Estimates, from a fitted model

Columns: ML-estimated band gap [eV]; ML-estimated shear modulus [GPa]
Cs6Sr(TeO5)2 is 3.76 16.3
Ga0.99In0.01P is 2.26 54
Ga$_6$P is 0.94 35.9
Li$_3$SrMnC$_3$ is 1.08 37.0
Cr$_{1.8}$Co$_{0.2}$ReO$_6$ is 0.98 100
Ba$_{0.12}$K$_{1.88}$SrNb$_2$O$_7$ is 3.41 54
TiO$_{1.86}$N$_{0.14}$ is 2.68 86
CaGe$_{0.8}$Mn$_{0.2}$O$_3$ is 2.91 42.5
Lu$_2$S$_{0.8}$O$_{2.2}$ is 4.66 75
KAlC2N2 is 4.41 13.3
H$_2$Ti$_6$O$_{12.8}$S$_{0.2}$ is 3.10 56
Ag3TbF6 is 3.65 13.7
BaAlBO$_3$H$_2$ is 5.37 33.0
O$_{0.7}$F$_{0.3}$ is 3.67 5.5
Cs$_2$Ba$_3$P$_{3.4}$As$_{0.6}$O$_{14}$ is 5.65 21.1
RbMg$_{0.2}$Mn$_{0.8}$F$_3$ is 7.00 33.6